Q: What does ML-r2SCAN+U+rVV10 give for Rb<sub>8</sub>Ca<sub>3</sub>FeBr<sub>16</sub> (P-1, No. 2)?
A: The effective mass of holes is 29.0 m_0.

Q: What does ML-r2SCAN+rVV10 with HSE06 band edges give for Pnma Pd3B(010) on Fm-3m SnTe(100), fit 2 (remark: this method failed a lab check)?
A: The Φ<sub>Bn</sub> is 0.37 eV.

Q: What does ML-r2SCAN+rVV10 give for the MgGa<sub>2</sub>O<sub>4</sub>(001)/Ir(111) interface (remark: this method failed a lab check)?
A: The work of separation W<sub>sep</sub> is 1.03 J/m².

Task: estimate the ML-hybrid DFT (HSE06) result for RbIn2AlS4 (C2/c).
Answer: formation energy per atom -0.98 eV per atom

Task: estimate the ML-r2SCAN and HSE06 result for MnCr2Te2Se17S3 (P21/c).
Answer: low-frequency dielectric constant 11.8

Task: estimate the ML model of a dielectric-dependent hybrid + SOC result for AgNbO3/SrTiO3 on PbHfO3(001) (remark: this method failed a lab check).
Answer: VBO (AgNbO<sub>3</sub> − SrTiO<sub>3</sub>) 0.40 eV

Q: What does ML-r2SCAN+rVV10 give for I4/mcm Pt3Ge(101) on I-42d CuGaSe2(110) (remark: this method failed a lab check)?
A: The work of separation W<sub>sep</sub> is 1.47 J/m².

Task: estimate the ML-DFT (r2SCAN) result for an amorphous SiO<sub>2</sub>–HfO<sub>2</sub> dielectric stack incorporating a layer of Ba–Tl–O with cation fractions of 50% Ba and 50% Tl (remark: a learned potential made the glass; this method failed a lab check; the HfO2 is largely crystalline).
Answer: shift in threshold voltage -1.284 V

Q: What does an ML model of a dielectric-dependent hybrid + SOC give for β-(Al<sub>x</sub>Ga<sub>1−x</sub>)<sub>2</sub>O<sub>3</sub> (x = 0.75)/β-Ga<sub>2</sub>O<sub>3</sub>, pseudomorphic on β-Al<sub>0.25</sub>Ga<sub>1.75</sub>O<sub>3</sub>(010) (remark: this method failed a lab check)?
A: The VBO (β-Al<sub>1.5</sub>Ga<sub>0.5</sub>O<sub>3</sub> − β-Ga<sub>2</sub>O<sub>3</sub>) is -0.13 eV.

Q: What does ML-HSE06, on the structure from r2SCAN+U give for PbV<sub>3</sub>O<sub>9</sub> (P4/ncc, No. 130)?
A: The ε<sub>∞</sub> is 4.15.

Q: What does ML-r2SCAN with HSE06's shift give for a-Si<sub>0.79</sub>Na<sub>0.21</sub>O<sub>1.68</sub> (remark: a learned potential made the glass; this method failed a lab check)?
A: The estimated Tauc gap is 6.58 eV.

Q: What does ML-r2SCAN+rVV10 give for a Mg<sub>4</sub>Nb<sub>2</sub>O<sub>9</sub>(0001)/V<sub>2</sub>AlC(0001) stack, lattice match 2 (remark: this method failed a lab check)?
A: The work of separation W<sub>sep</sub> is 1.89 J/m².

Q: What does ML-DFT (r2SCAN) give for GaSb(110) with a VPd<sub>3</sub> overlayer?
A: The interfacial energy γ is -0.13 J/m².

Task: estimate the ML model of a learned potential result for a-Ge<sub>0.14</sub>Si<sub>0.04</sub>As<sub>0.12</sub>S<sub>0.7</sub>.
Answer: density 2.38 g/cc

Task: estimate the ML-r2SCAN+U and HSE06 result for FeNbO<sub>3</sub>F (P2<sub>1</sub>/m, No. 11).
Answer: ε<sub>∞</sub> 3.98

Task: estimate the ML-DFT (r2SCAN) result for Pd<sub>28</sub>Au<sub>12</sub>Si<sub>2</sub>Ta<sub>21</sub> (P1, No. 1).
Answer: formation energy per atom -0.34 eV per atom

Task: estimate the ML-r2SCAN+rVV10 with HSE06 band edges result for a NaI(100)/RbHoO<sub>2</sub>(10-14) heterostructure (remark: 4f levels left out).
Answer: VBO (NaI − RbHoO<sub>2</sub>) -0.30 eV

Task: estimate the ML-HSE06, on the structure from r2SCAN+rVV10 result for Sc<sub>2</sub>GeTe<sub>4</sub> (I-42d, No. 122).
Answer: ion-clamped dielectric constant from the HSE06 hybrid functional 16.2

Task: estimate the ML-r2SCAN+rVV10 with HSE06 band edges result for P-4m2 HgCdTe2(100) [zincblende (110)] on I4/mmm Tb2O2Te(103) (remark: 4f levels left out).
Answer: VBO (HgCdTe<sub>2</sub> − Tb<sub>2</sub>O<sub>2</sub>Te) 0.14 eV

Q: What does ML-DFT (r2SCAN) give for CaTi on top of a-HfO<sub>2</sub> (remark: a learned potential made the glass; this method failed a lab check)?
A: The eWF is 3.27 eV.

Q: What does ML-HSE06 with spin-orbit coupling where it matters, over all directions give for Zn<sub>2</sub>SiSnP<sub>2</sub>N<sub>2</sub> (P2<sub>1</sub>, No. 4)?
A: The effective mass of electrons is 0.29 m_0.

Task: estimate the ML-r2SCAN+U result for NiHfSb<sub>2</sub>O<sub>8</sub> (P2<sub>1</sub>, No. 4).
Answer: effective mass of holes 6.0 m_0

Q: What does ML-r2SCAN+rVV10 give for Y<sub>0.77</sub>Sb<sub>0.23</sub> metallic glass (remark: a learned potential made the glass)?
A: The elastic modulus (E) is 53 GPa.

Q: What does ML-DFT (r2SCAN) give for GdRh<sub>2</sub>Si<sub>2</sub> (I4/mmm, No. 139)?
A: The Drude plasma energy ħΩ_p is 3.88 eV.

Task: estimate the ML-DFT (r2SCAN) result for Cu<sub>0.72</sub>Nb<sub>0.14</sub>Zr<sub>0.14</sub> metallic glass (remark: a learned potential made the glass; the modulus is about 15% above a fully relaxed glass's).
Answer: elastic modulus (E) 98 GPa

Q: What does ML-DFT (r2SCAN) give for the neutral point defect V<sub>Pt</sub> in Hf<sub>10</sub>PtSb<sub>5</sub> (I422, No. 97) (in the platinum-rich limit)?
A: The formation energy E<sub>f</sub> is 3.38 eV.

Q: What does ML-r2SCAN+rVV10 give for Ba<sub>3</sub>InP<sub>3</sub> (Cmce, No. 64)?
A: The formation energy per atom is -1.13 eV per atom.

Q: What does ML-DD-RSH-CAM give for the point defect Nb<sub>Hf</sub> in CaHfN<sub>2</sub> (P4/nmm, No. 129) (remark: further charges may be stable)?
A: The trap level E<sub>t</sub> − E<sub>v</sub> (+/0) is 2.30 eV.

Task: estimate the ML-r2SCAN+rVV10 result for Cs<sub>6</sub>Tl<sub>5</sub>Cd<sub>3</sub>Sb<sub>6</sub>Cl<sub>35</sub> (Pca2<sub>1</sub>, No. 29) (remark: without LO-TO splitting).
Answer: maximum zone-center phonon frequency (no LO-TO splitting) 320 cm⁻¹

Task: estimate the ML-r2SCAN with HSE06's shift result for amorphous aluminum silicon oxynitride (Si/(Al+Si) = 0.48, N/(N+O) = 0.8) (remark: a learned potential made the glass; this method failed a lab check).
Answer: estimated Tauc gap 4.52 eV

Q: What does ML-DFT (r2SCAN) give for Ti4Nb6Al5Fe4Co6 (R3m)?
A: The estimated E<sub>gap</sub> is 0.00 eV.

Task: estimate the ML-r2SCAN+rVV10 result for amorphous C67Si24N9 at 2.732 g/cm³ (remark: a learned potential made the glass).
Answer: elastic modulus (E) 277 GPa